Values estimated by a neural network for real and hypothetical materials (not first-principles results):

[ML-r²SCAN+rVV10] tetragonal Sc2TiN3 (310) (space group I4/mmm): surface energy σ = 1.62 J m⁻²